These calculated values have been blurred a little, so none is exact

Task: estimate the approximate hybrid DFT (HSE06) result for the H_i-V_Hf complex in m-hafnium(IV) oxide (remark: the host may rearrange around v_Hf–H_i(+1); the host may rearrange around v_Hf–H_i(0)).
Answer: transition level above valence band (+1/0) 0.67 eV